Estimates for ideal, clean interfaces

{"compound": "hexagonal Ti(101̄0) on a cementite-type Cr₃C(010) substrate", "method": "estimated r2SCAN+rVV10", "ideal work of separation (W_sep) [J m⁻²]": 5.8}
{"compound": "Ag(111)/NiSi₂(110) (fluorite structure) interface", "method": "estimated r2SCAN+rVV10", "remark": "this method has passed no lab check, and failed one on pairs that react", "separation work [J m⁻²]": 2.1}
{"compound": "Ru(0001)/CaMoO₄(001) (scheelite structure) interface", "method": "estimated r2SCAN+rVV10", "remark": "this method failed a lab check: a work of adhesion's change between two substrates", "separation work [J m⁻²]": 1.1}
{"compound": "Al(111)/ZrO₂(001) (tetragonal zirconia structure) interface", "method": "estimated r2SCAN+rVV10", "remark": "this method failed a lab check: a work of adhesion's change between two substrates", "separation work [J m⁻²]": 1.3}
{"compound": "Au(001) on Nb2O5(110) (B-type pentoxide structure)", "method": "estimated r2SCAN+rVV10", "remark": "this method failed a lab check: a work of adhesion's change between two substrates", "separation work [J m⁻²]": 0.7}
{"compound": "orthorhombic RuB₂(110) on a hexagonal MgB₂(0001) substrate", "method": "estimated r2SCAN+rVV10", "ideal work of separation (W_sep) [J m⁻²]": 4.5}
{"compound": "cubic TiRu(110) on a rhombohedral B₆As(101̄1) substrate", "method": "estimated r2SCAN+rVV10", "remark": "this method failed a lab check: work of separation", "ideal work of separation (W_sep) [J m⁻²]": 4.6}
{"compound": "trigonal Ta₂C(0001) on a trigonal CaMg₂N₂(0001) substrate", "method": "estimated r2SCAN+rVV10", "remark": "this method failed a lab check: work of separation", "ideal work of separation (W_sep) [J m⁻²]": 1.3}